Rough figures, taken from calculations and perturbed at random

Crystal; Case; Functional; Remark; Result
α-Al2O3; interstitial P, q = +5; approximate HSE06; r2SCAN's barrier changed by +0.91 eV from the smaller supercell to the larger, so it may not be converged in the cell's size; migration energy (in all three dimensions) 3.52 eV
monoclinic HfO2; substitutional F on the O site and Mg substituting for Hf side by side; approximate HSE06; the host may rearrange around F_O–Mg_Hf(+1); binding energy associated with F_O(+1) + Mg_Hf(0) → F_O–Mg_Hf(+1) 0.98 eV